Approximate values: calculated results with some random noise added.

Property: binding energy of the complex (positive means attraction) for (F_O-V_O)••• from F_O• + V_O••; system: a complex of an O vacancy and F at the O position (VO–FO) in corundum (aluminum(III) oxide); approximate PBE0 value: -0.6 eV.
For the three-dimensional migration energy of H migration by the interstitial mechanism in ZnTe (F-43m, zinc-blende, charge -1), approximate DFT-r2SCAN yields about 0.98 eV.
Turning to a complex of Sb at the Si position and B at the Si position (SbSi–BSi) in zinc blende SiGe (F4̄3m, cubic, chemically ordered alloy) (remark: B_Si(-1) can rearrange into a lower defect), the approximate DFT-HSE06 binding energy of the complex (positive means attraction) for n-type limit, E_F = E_c amounts to about 0.37 eV.
Our approximate r²SCAN+rVV10 with HSE06 band edges estimate of the conduction band offset (WSSe relative to GaTe) for monolayer WSSe stacked on monolayer GaTe is 0.10 eV.
Here the valence band offset (GeI₂ relative to In₂Se₃-oct) for monolayer In2Se3-oct stacked on monolayer GeI₂ (remark: this method failed a lab check: barrier for holes) is given by approximate r²SCAN+rVV10 with HSE06 band edges as 0.68 eV.
The (+/0) charge transition level below the CBM for Mg on Si's site in 4H-SiC (P63mc), according to approximate DFT-HSE06, is 2.9 eV.
In this work, the valence band offset (SrIn₂O₄ relative to Cs₂HgO₂) for Pnma SrIn2O4(001) on I4/mmm Cs2HgO2(001) at the approximate r²SCAN+rVV10 with HSE06 band edges level is about -0.7 eV.
We report the approximate r²SCAN+rVV10 with HSE06 band edges valence band offset (MoSe₂ relative to PdS₂) for monolayer PdS₂ stacked on monolayer MoSe₂ (remark: this method failed a lab check: barrier for holes) as 0.34 eV.
According to approximate r²SCAN+rVV10 with HSE06 band edges, the conduction band offset (BiOCl relative to ZrSeS) for BiOCl on ZrSeS equals about 0.5 eV.
We consider a complex of H at an interstitial site and H at an interstitial site (Hᵢ–Hᵢ) in ferroelectric orthorhombic hafnium(IV) oxide, for which the approximate DFT-HSE06 binding energy of the complex (positive means attraction) for Fermi level at the host's own trapped hole's level is about -0.7 eV.
